The standard ML-estimated volume per atom of Na2Y2HfTe4O14 is 15.43 Å³.